Surrogate-model predictions

sinoite (Si2N2O), oxygen-on-nitrogen antisite adjacent to a gallium-for-nitrogen substitution by ML-estimated HSE (remark: shallow levels aren't counted) -> (2+/+) CTL above the VBM 1.1 eV
theta-Al2O3 [C2/m], Fe on Al's site next to a vacancy of Al by ML-predicted HSE (remark: shallow levels aren't counted) -> (+/0) CTL above the VBM 0.64 eV
Ge, germanium vacancy adjacent to bismuth on a lattice site by ML-HSE (remark: shallow levels aren't counted) -> (0/-) CTL above the VBM 0.18 eV
wurtzite AlN [P63mc], Ge on Al's site next to interstitial Al by ML-estimated HSE (remark: shallow levels aren't counted) -> (0/-) CTL above the VBM 5.32 eV
zinc blende SiGe, hydrogen interstitial defect adjacent to an antimony-for-silicon substitution, atomically ordered alloy by ML-predicted HSE (remark: shallow levels aren't counted) -> (2+/0) CTL above the VBM 0.06 eV
polar orthorhombic HfO2 [Pca21, No. 29], niobium-for-hafnium substitution adjacent to an aluminum-for-hafnium substitution by estimated HSE (remark: shallow levels aren't counted) -> (+/0) CTL above the VBM 0.86 eV
HfZrO4 [Pc], Li on Zr's site next to N on O's site, an ordered alloy by ML-predicted HSE (remark: shallow levels aren't counted) -> (2+/+) CTL above the VBM 1.76 eV
CuAu-I ordered GaInAs2 [P-4m2, No. 115], sodium interstitial defect adjacent to a sulfur-for-arsenic substitution, atomically ordered alloy by ML-estimated HSE (remark: shallow levels aren't counted) -> (2+/0) CTL above the VBM 0.54 eV
cubic diamond (C), sodium interstitial defect adjacent to tellurium on a lattice site by ML-estimated HSE (remark: shallow levels aren't counted) -> (3+/2+) CTL above the VBM 1.69 eV
2H-WS2, beryllium interstitial defect adjacent to a gallium-for-tungsten substitution by ML-estimated HSE (remark: shallow levels aren't counted) -> (0/-) CTL above the VBM 0.44 eV
monoclinic Ga2O3, zinc-for-gallium substitution adjacent to an yttrium-for-gallium substitution by ML-estimated HSE (remark: shallow levels aren't counted) -> (+/0) CTL above the VBM 0.67 eV
beta-Si3N4, carbon interstitial defect adjacent to a calcium-for-silicon substitution by surrogate HSE (remark: shallow levels aren't counted) -> (-/2-) CTL above the VBM 3.48 eV
ZnGaInO4 [P2/m, No. 10], yttrium-for-gallium substitution adjacent to a phosphorus-for-oxygen substitution, atomically ordered alloy by estimated HSE (remark: shallow levels aren't counted) -> (0/-) CTL above the VBM 2.27 eV
α-quartz SiO2 [P3221], Cd on Si's site next to I on O's site by ML-estimated HSE (remark: shallow levels aren't counted) -> (2+/+) CTL above the VBM 0.85 eV
cubic Y2O3 [Ia-3], Zr on Y's site next to interstitial Ni by surrogate HSE (remark: shallow levels aren't counted) -> (0/-) CTL above the VBM 5.13 eV
monoclinic ZrO2, molybdenum-for-zirconium substitution adjacent to a hafnium-for-zirconium substitution by surrogate HSE (remark: shallow levels aren't counted) -> (0/-) CTL above the VBM 4.52 eV
GaN, oxygen interstitial defect adjacent to a nitrogen interstitial by ML-predicted HSE (remark: shallow levels aren't counted) -> (-/2-) CTL above the VBM 3.18 eV
cubic Sc2O3 [Ia-3, No. 206], carbon-for-oxygen substitution adjacent to an aluminum-for-scandium substitution by estimated HSE (remark: shallow levels aren't counted) -> (0/-) CTL above the VBM 3.53 eV
ceria (CeO2), tantalum-for-cerium substitution adjacent to a scandium-for-cerium substitution by estimated HSE (remark: shallow levels aren't counted) -> (2+/0) CTL above the VBM 0.79 eV
Si, silicon vacancy adjacent to bromine on a lattice site by ML-estimated HSE (remark: shallow levels aren't counted) -> (2+/+) CTL above the VBM 0.23 eV
anatase TiO2, niobium-for-titanium substitution adjacent to a silver-for-titanium substitution by ML-predicted HSE (remark: shallow levels aren't counted) -> (0/2-) CTL above the VBM 1.6 eV
wurtzite BeO [P63mc, No. 186], cobalt interstitial defect adjacent to a beryllium vacancy defect by surrogate HSE (remark: shallow levels aren't counted) -> (-/3-) CTL above the VBM 8.98 eV
hexagonal La2O3, oxygen vacancy defect adjacent to a manganese-for-lanthanum substitution by ML-estimated HSE (remark: shallow levels aren't counted) -> (0/-) CTL above the VBM 3.97 eV
ZnTe, sulfur-for-tellurium substitution adjacent to a gallium-for-zinc substitution by ML-HSE (remark: shallow levels aren't counted) -> (+/-) CTL above the VBM 1.96 eV
zinc-blende ZnSe [F-43m], vacancy of Se next to interstitial Cr by ML-HSE (remark: shallow levels aren't counted) -> (2+/+) CTL above the VBM 0.9 eV
h-BN [P63/mmc], P on N's site next to Sr on B's site by ML-predicted HSE (remark: shallow levels aren't counted) -> (0/-) CTL above the VBM 3.23 eV
2H-MoS2 [P63/mmc], Ca on Mo's site next to interstitial Ni by surrogate HSE (remark: shallow levels aren't counted) -> (0/-) CTL above the VBM 0.39 eV
ZnO, nickel interstitial defect adjacent to an indium-for-zinc substitution by ML-predicted HSE (remark: shallow levels aren't counted) -> (3+/2+) CTL above the VBM 0.32 eV
cubic BAs, niobium-for-boron substitution adjacent to a potassium-for-boron substitution by surrogate HSE (remark: shallow levels aren't counted) -> (+/0) CTL above the VBM 0.64 eV
4H-SiC, silicon vacancy defect adjacent to a phosphorus-for-carbon substitution by ML-predicted HSE (remark: shallow levels aren't counted) -> (+/0) CTL above the VBM 0.45 eV
cubic In2O3, copper-for-indium substitution adjacent to a beryllium-for-indium substitution by estimated HSE (remark: shallow levels aren't counted) -> (2-/3-) CTL above the VBM 2.37 eV
InP, rhenium-for-indium substitution adjacent to a hafnium-for-indium substitution by ML-predicted HSE (remark: shallow levels aren't counted) -> (2+/+) CTL above the VBM 0.75 eV